Surrogate-model predictions

{"compound": "film of Cu(100) (Fm-3m) on SrZrO3(101) (Pnma)", "method": "ML-estimated r2SCAN+rVV10", "remark": "this method failed a lab check: work of separation", "separation work [J m⁻²]": 1.39}
{"compound": "film of NdZn(110) (Pm-3m) on KI(100) (Fm-3m)", "method": "ML-estimated r2SCAN+rVV10", "remark": "this method failed a lab check: work of separation", "separation work [J m⁻²]": 0.4}